Surrogate-model predictions for known or invented materials (not first-principles results):

Calculations on P63/mmc InGaO3(11-20) on P-3m1 La2O2S(0001), fit 2 with ML-r²SCAN+rVV10 with HSE06 band edges yield a valence band offset Ev(InGaO3) − Ev(La2O2S) of -1.1 eV.
With ML-r²SCAN+rVV10 with HSE06 band edges, we obtain for InSb(100) [F-43m] covered by CuRhO2(01-12) [R-3m] a valence band offset Ev(CuRhO2) − Ev(InSb) of -1.1 eV.
Calculations on KSmS2(10-14) [R-3m] covered by ZnGa2O4(110) [Fd-3m] with ML-r²SCAN+rVV10 with HSE06 band edges (remark: 4f levels left out) yield a valence band offset Ev(ZnGa2O4) − Ev(KSmS2) of -2.1 eV.
Calculations on Fm-3m Mg2Ge(111) on P63mc BeSe(0001)A with ML-r²SCAN+rVV10 with HSE06 band edges yield a valence band offset Ev(Mg2Ge) − Ev(BeSe) of 1.7 eV.
With ML-r²SCAN+rVV10 with HSE06 band edges, we obtain for Y2SiO5(10-1) [P2_1/c] covered by MoTe2(0001) [P6_3/mmc] a valence band offset Ev(MoTe2) − Ev(Y2SiO5) of 2.4 eV.
Calculations on Pnma SrY2O4(100) on Pm-3m LaAlO3(110) with ML-r²SCAN+rVV10 with HSE06 band edges yield a valence band offset Ev(SrY2O4) − Ev(LaAlO3) of 0.7 eV.
With ML-r²SCAN+rVV10 with HSE06 band edges, we obtain for P42/mnm ZnF2(101) on Pm-3m SrTiO3(110) a valence band offset Ev(ZnF2) − Ev(SrTiO3) of -2.0 eV.
Calculations on Y6WO12(11-20) [R-3] covered by Ba2ZnN2(001) [I4/mmm] with ML-r²SCAN+rVV10 with HSE06 band edges yield a valence band offset Ev(Ba2ZnN2) − Ev(Y6WO12) of 2.7 eV.
With ML-r²SCAN+rVV10 with HSE06 band edges, we obtain for CsICl2(10-11) [R-3m] covered by Mg2Si(110) [Fm-3m] a valence band offset Ev(Mg2Si) − Ev(CsICl2) of 1.9 eV.
Calculations on Pnnm FeP2(010) on R-3c Ba3W2O9(11-20) with ML-r²SCAN+rVV10 with HSE06 band edges yield a valence band offset Ev(FeP2) − Ev(Ba3W2O9) of 1.0 eV.
Calculations on KNdS2(0001) [R-3m] covered by CdSe(111)A [F-43m] with ML-r²SCAN+rVV10 with HSE06 band edges (remark: 4f levels left out) yield a valence band offset Ev(CdSe) − Ev(KNdS2) of 0.6 eV.
Calculations on P63mc CdSe(10-10) on Pnnm PtO2(110), fit 2 with ML-r²SCAN+rVV10 with HSE06 band edges yield a valence band offset Ev(CdSe) − Ev(PtO2) of 0.5 eV.
Calculations on KErTe2(10-14) [R-3m] covered by BaMgF4(010) [Cmc2_1] with ML-r²SCAN+rVV10 with HSE06 band edges (remark: 4f levels left out) yield a valence band offset Ev(BaMgF4) − Ev(KErTe2) of -6.2 eV.
Calculations on P63mc CdSe(11-20) on P-3m1 SrMg2N2(0001) with ML-r²SCAN+rVV10 with HSE06 band edges yield a valence band offset Ev(CdSe) − Ev(SrMg2N2) of -0.6 eV.
Calculations on R-3 ZnSnF6(11-20) on P42/mnm MgH2(101), fit 2 with ML-r²SCAN+rVV10 with HSE06 band edges yield a valence band offset Ev(ZnSnF6) − Ev(MgH2) of -3.2 eV.
Calculations on P-4m2 InGaP2(112) [zincblende (110)] on I-42d ZnSiAs2(110), fit 2 with ML-r²SCAN+rVV10 with HSE06 band edges yield a valence band offset Ev(InGaP2) − Ev(ZnSiAs2) of -0.2 eV.
Calculations on Ca4Bi2O(001) [I4/mmm] covered by MgO(100) [Fm-3m], coincidence cell 2 with ML-r²SCAN+rVV10 with HSE06 band edges yield a valence band offset Ev(MgO) − Ev(Ca4Bi2O) of -3.8 eV.
Calculations on InGaO3(0001) [P6_3/mmc] covered by In4Se3(100) [Pnnm] with ML-r²SCAN+rVV10 with HSE06 band edges yield a valence band offset Ev(In4Se3) − Ev(InGaO3) of 3.2 eV.
With ML-r²SCAN+rVV10 with HSE06 band edges, we obtain for SrZrN2(10-14) [R-3m] covered by Ca2Ta2O7(110) [Fd-3m] a valence band offset Ev(Ca2Ta2O7) − Ev(SrZrN2) of -1.6 eV.
With ML-r²SCAN+rVV10 with HSE06 band edges, we obtain for Ibam Ba2ZnAs2(110) on P-3m1 La2O3(0001), fit 2 a valence band offset Ev(Ba2ZnAs2) − Ev(La2O3) of 3.4 eV.
Calculations on PbS(100) [Fm-3m] covered by CdSnP2(110) [I-42d] with ML-r²SCAN+rVV10 with HSE06 band edges yield a valence band offset Ev(CdSnP2) − Ev(PbS) of -0.3 eV.
Calculations on GaAs(110) [F-43m] covered by NdAlO3(0001) [R-3c] with ML-r²SCAN+rVV10 with HSE06 band edges (remark: 4f levels left out) yield a valence band offset Ev(NdAlO3) − Ev(GaAs) of -4.0 eV.
Calculations on BaSiF6(10-10) [R-3m] covered by BaSe(100) [Fm-3m] with ML-r²SCAN+rVV10 with HSE06 band edges yield a valence band offset Ev(BaSe) − Ev(BaSiF6) of 5.6 eV.
Calculations on AlInN2(010) [Pmc2_1] [wurtzite (10-10)] covered by FeSi(110) [P2_13], coincidence cell 3 with ML-r²SCAN+rVV10 with HSE06 band edges yield a valence band offset Ev(FeSi) − Ev(AlInN2) of 1.4 eV.
With ML-r²SCAN+rVV10 with HSE06 band edges, we obtain for SiO2(101) [P4_12_12] covered by ZnAl2S4(111) [Fd-3m] a valence band offset Ev(ZnAl2S4) − Ev(SiO2) of 2.5 eV.
With ML-r²SCAN+rVV10 with HSE06 band edges, we obtain for RbPrSe2(10-14) [R-3m] covered by Cs2HgO2(001) [I4/mmm] (remark: 4f levels left out) a valence band offset Ev(Cs2HgO2) − Ev(RbPrSe2) of -1.1 eV.
Calculations on I-42m Cu2ZnGeS4(001) on C2/c BVO4(010) with ML-r²SCAN+rVV10 with HSE06 band edges yield a valence band offset Ev(Cu2ZnGeS4) − Ev(BVO4) of 2.8 eV.
Calculations on Bi2O3(10-1) [P2_1/c] covered by GeO2(100) [P4_2/mnm] with ML-r²SCAN+rVV10 with HSE06 band edges yield a valence band offset Ev(GeO2) − Ev(Bi2O3) of -2.5 eV.
With ML-r²SCAN+rVV10 with HSE06 band edges, we obtain for Sb2S3(100) [Pnma] covered by CaCrO4(101) [I4_1/amd] a valence band offset Ev(CaCrO4) − Ev(Sb2S3) of -1.9 eV.
Calculations on CrSi2(10-10) [P6_222] covered by CdTe(110) [F-43m] with ML-r²SCAN+rVV10 with HSE06 band edges yield a valence band offset Ev(CdTe) − Ev(CrSi2) of -0.7 eV.
Calculations on F-43m AlSb(110) on P-62m CaP(10-10) with ML-r²SCAN+rVV10 with HSE06 band edges yield a valence band offset Ev(AlSb) − Ev(CaP) of 0.0 eV.
With ML-r²SCAN+rVV10 with HSE06 band edges, we obtain for R-3m RbPrSe2(10-11) on I4/mmm Sr4As2O(101), fit 2 (remark: 4f levels left out) a valence band offset Ev(RbPrSe2) − Ev(Sr4As2O) of -1.6 eV.